{"compound": "monoclinic LaYIn₂Se₄", "space_group": "P2/m", "method": "ML-r2SCAN+rVV10 shifted to the HSE06 gap", "real refractive index (589 nm)": 3.31}
{"compound": "rhombohedral cesium hexafluoroantimonate (CsSbF₆)", "space_group": "R-3", "method": "ML-HSE", "predicted direct band gap [eV]": 7.85}
{"compound": "La3Al6Ni2Pd4", "space_group": "Cmcm", "method": "ML-r2SCAN+rVV10", "⟨ε2^inter⟩ (800–2500 nm)": 40.1}
{"compound": "ZrV(PO4)3", "space_group": "R3c", "method": "ML-r2SCAN shifted to the HSE06 gap", "limiting efficiency of a 0.5-micrometre-thick solar cell based on the direct absorption spectrum [%]": 9.1}
{"compound": "monoclinic BaYAl₃O₇", "space_group": "P2₁", "method": "ML-r²SCAN", "non-SOC r2SCAN band gap [eV]": 4.99}
{"compound": "triclinic La₈Sc₇HfO₂₄", "space_group": "P-1", "method": "ML-r²SCAN", "CIE 1976 lightness": 37.1}
{"compound": "monoclinic Ag₂Al₂S₃Se", "space_group": "C2", "method": "ML-r2SCAN+rVV10 and r2SCAN", "mean polar LO phonon energy [meV]": 39.1}
{"compound": "rhombohedral La₃MgU₃Bi₃Se₃S₈", "space_group": "R-3m", "method": "ML-r²SCAN", "lowest plasmon frequency [eV]": 16.1}
{"compound": "cubic NdFe₄Ge₁₂", "space_group": "Im-3", "method": "ML-r²SCAN", "solar absorptance of an opaque sample [%]": 44.0}
{"compound": "monoclinic Pa₂Mn₃Co", "space_group": "Cm", "method": "ML-r²SCAN", "elastic modulus (E) [GPa]": 112}
{"compound": "Pd2GeAs", "space_group": "Cmcm", "method": "ML-r²SCAN", "interband part of Im ε(ω) at a photon energy of 0.75 eV": 54}
{"compound": "orthorhombic NaAgCuF₄", "space_group": "Imma", "method": "ML-r2SCAN shifted to the HSE06 gap", "Abbe value": 26.8}